ML estimates (not first-principles results)

When hafnium silicate covered by crystalline RhW, with 4.5 interfacial O atoms per nm² is calculated with ML-DFT (r2SCAN) (remark: a learned potential made the glass; this method failed a lab check), the effective work function is 5.09 eV.